Surrogate-model predictions for known or invented materials:

Ba1 Bi1 Nb1 O5 in Cm / ML-r2SCAN+rVV10 / cohesive energy 5.8 eV/atom
Cl$_4$I$_2$K$_2$U in I4/mmm / ML-r2SCAN+U shifted to the HSE06 gap / refractive index at 589 nm (across c) 1.8
interface between HfZn$_2$ and ZnO(10$\bar{1}$0) / ML-r2SCAN with HSE06 band edges (remark: this method failed a lab check) / hole barrier 2.8 eV
NbPt$_{15}$Se$_{16}$ in P6$_3$/mmc / ML-DFT (r2SCAN) / density 11 g/cm³
Na$_2$O$_{10}$PaRhW$_2$ in P1 / ML-r2SCAN shifted to the HSE06 gap / refractive index at long wavelengths 2.4
La$_3$O$_{16}$ScSe$_4$ in P2$_1$/c / ML-r2SCAN+U+rVV10 and HSE06 / strongest infrared line 745 cm-1
Ba$_6$NOTa$_2$ in Fm$\bar{3}$m / ML-r2SCAN+rVV10 / mean interband ε2 from 800 to 2500 nm 17
Co$_2$NiZr in Cmcm / ML-DFT (r2SCAN) / magnetisation 0.39 T
BaBiO$_3$(111) [C2/m] on top of Zn$_2$SnO$_4$(010) [Imma] [spinel (110)] / ML-r2SCAN+rVV10 / interface dipole -0.8 eV
AcNaO$_8$S$_2$ in P$\bar{1}$ / ML-r2SCAN + SOC / valence spin splitting 0.0 meV
CsF$_7$MnTe in Cmcm / ML-r2SCAN+U / distance to the next valence band of its spin 0.01 eV
CsLuS$_3$Zn in C222 / ML-r2SCAN+rVV10 shifted to the HSE06 gap / birefringence at 589 nm 0.11
LaBi(100) [Fm$\bar{3}$m] on top of TiGe$_2$(010) [Fddd] / ML-r2SCAN+rVV10 / contact potential -0.8 eV
CaGe$_{20}$Sc$_2$Zr in Pmmm / ML-DFT (r2SCAN) / resistivity times mean free path along worst axis 45 ×10⁻¹⁶ Ω m²
cadmium silicon arsenide in I$\bar{4}$2d, vacant silicon site, in the growth that favours it most / ML-r2SCAN+rVV10 with HSE06 band edges (remark: further charges may be stable) / formation energy with Fermi level at valence band top (charge +1) 1.7 eV
FeLaTi$_2$ in P4mm / ML-DFT (r2SCAN) / lowest plasma frequency 2.4 eV
MnMoSc$_2$ in P4mm / ML-DFT (r2SCAN) / reflectance (633 nm) 55 %
Cu$_2$MgS$_2$SiTe$_2$ in Fmm2 / ML-DFT (r2SCAN) / vibrational free energy (600 K) -153 meV/atom
HfO$_7$Rh$_3$ in R$\bar{3}$c / ML-DFT (r2SCAN) / volume 11 Å³/atom
Al3GaSi3Au2 in P-4m2 / ML-DFT (r2SCAN) / least unscreened plasma energy over polarisations 2.7 eV
NiCu5AgBe3 in P4mm / ML-DFT (r2SCAN) / net moment 0.00 μB/atom
Cs4Ba12BeHg9H48 in P212121 / ML-DFT (r2SCAN) / distance to the next valence band 0.00 eV
Ag$_3$AuBa$_4$ in Pm / ML-DFT (r2SCAN) / states at Fermi level 0.7 per eV per atom
P63mc CdSe(11-20) on Pnma Cd2GeAs4(001) / ML-r2SCAN+rVV10 with HSE06 band edges / conduction offset (film less substrate) -0.4 eV
Cr$_2$TiV$_2$ in Pbcn / ML-DFT (r2SCAN) / elastic constant (C13) 68 GPa
K$_2$PuS$_6$U$_2$ in C2/m / ML-r2SCAN+rVV10 / cohesive energy 5.1 eV/atom
BiAsS3 in Pnma, at 300 K / ML-r2SCAN+rVV10 / lattice thermal conductivity in 100 nm grains 1.0 W/(m K)
Ge$_2$IrLi$_7$Mn$_2$Zn$_4$ in Pmmm / ML-DFT (r2SCAN) / rms Fermi velocity 4.6 ×10⁵ m/s
SbH$_3$C$_2$O$_4$F$_6$ in Cc / ML-r2SCAN+rVV10 shifted to the HSE06 gap / birefringence at long wavelengths 0.08
Ca$_6$ClH$_2$N$_3$ in P$\bar{3}$m1 / ML-r2SCAN + SOC / conduction spin splitting coefficient α 0.000 eV Å
Bi$_2$Cu$_4$Nb$_3$ in P4/mmm / ML-DFT (r2SCAN) / rms Fermi velocity 4.7 ×10⁵ m/s
MnPt$_6$Ti in Cmcm / ML-MS2 / volume 15 Å³/atom